# ML estimates for possibly hypothetical materials

Q: What does ML-r2SCAN, quasi-harmonic to first order give for AlCoB2Mo (#6)?
A: The direction-averaged linear expansion coefficient αL(300 K) computed with the r2SCAN functional is 7.1 ppm/K.

Task: estimate the ML-r²SCAN result for the (11-20) surface of NaPt5 (P6/mmm).
Answer: WF 4.84 eV

Task: estimate the ML-r2SCAN+rVV10 result for the (100) surface of PbGeSe2 (Pmc21) (from the bulk band edges).
Answer: ionisation energy 4.84 eV

Task: estimate the ML-r2SCAN with HSE06's shift result for amorphous 40.7Ta2O5-28.8Al2O3-30.5HfO2 (mol%) (remark: a learned potential made the glass; this method failed a lab check).
Answer: estimated E_Tauc 4.88 eV

Q: What does ML-r2SCAN+rVV10 give for P21 Te2O5(100) on P-3m1 SnS2(0001) (remark: this method failed a lab check)?
A: The work of separation per unit area is 0.19 J/m².

Q: What does ML-r2SCAN+rVV10 give for Rb2AuVS4 (#70)?
A: The shear modulus G is 9.3 GPa.

Task: estimate the ML-r2SCAN+rVV10 result for CdSbS2Br (#12) (temperature: 300 K).
Answer: κL (isotopically pure) 1.04 W m⁻¹ K⁻¹

Q: What does ML-r²SCAN give for CoMn2FeN4 (#82)?
A: The estimated VBM–CBM gap is 0.00 eV.